{"compound": "La9Mg4In8Si3", "space_group": "P2/m", "method": "ML-r2SCAN", "unscreened plasma frequency [eV]": 1.89}